Machine-learning estimates, not calculations

gold (110)/KPrTe<sub>2</sub> (0001) by surrogate r²SCAN+rVV10 (remark: this method failed a lab check: work of separation) -> ideal work of separation (W<sub>sep</sub>) 0.53 J/m²
palladium (110)/LaPt<sub>2</sub> (100) by surrogate r²SCAN+rVV10 -> ideal work of separation (W<sub>sep</sub>) 4.27 J/m²
strontium oxide (100)/strontium metasilicate (100) by surrogate r²SCAN+rVV10 -> ideal work of separation (W<sub>sep</sub>) 0.67 J/m²
Pnma SrIn2O4(100) on R-3m AgScO2(0001) by surrogate r²SCAN+rVV10 -> ideal work of separation (W<sub>sep</sub>) 2.12 J/m²